Machine-learning estimates, not calculations

We ran estimated HSE06 on the In_Zr-Na_Zr complex in monoclinic ZrO2 (P21/c) and found that its binding energy (positive if they attract) (Fermi level at mid-gap) is -0.44 eV.